# Approximate values from a learned model for materials that may not exist (not first-principles results)

non-crystalline AlHfOxNy (Al:Hf = 77:23, O:N = 50:50) was studied in ML-r2SCAN+rVV10 (remark: a learned potential made the glass), where its elastic modulus equals 182 GPa.

Within ML-r²SCAN, the NbSi/amorphous HfO2 interface (remark: a learned potential made the glass; this method failed a lab check) is found to have a metal gate effective work function of 3.94 eV.

MoPdSrO6 (space group P-31c) was studied in ML-r²SCAN, where its bulk modulus B equals 104 GPa.

Within ML-r2SCAN+rVV10 with HSE06 band edges, Pm-3m HfIr3(100) on I-42d AgInSe2(110) (remark: this method failed a lab check) is found to have an electron barrier height of -0.31 eV.

Within ML-r²SCAN, ZnS2O7 (space group P-1) is found to have an ε(0) of 5.67.

Within ML-r²SCAN, InLiK2F6 (space group Pmn21) is found to have an ion-clamped dielectric constant (r²SCAN) of 2.08.

Fm-3m BaSe(100) on P42/mnm TiS2(100) was studied in ML-r2SCAN+rVV10 with HSE06 band edges, where its E_v(film) - E_v(substrate) equals 0.57 eV.

Within ML-r2SCAN+rVV10, a (100)-oriented Pu2O5 surface (space group P21) is found to have a specific surface energy of 0.83 J m⁻².

V17Al30Nb17 (space group Fm-3m) was studied in ML-r²SCAN, where its bulk modulus B equals 147 GPa.

Within ML-r²SCAN, a (011)-oriented V2Ti3O11 surface (space group C2) (from the bulk band edges) is found to have an E_vac − E_VBM of 8.01 eV.

a (21-30)-oriented Ga2CaAs2 surface (space group P63/mmc) was studied in ML-RPBE, where its E_ads of OH (RPBE) equals -0.91 eV.

a (110)-oriented V3La5Si3N2 surface (space group F-43m) was studied in ML-PBEsol, where its vacuum work function equals 2.67 eV.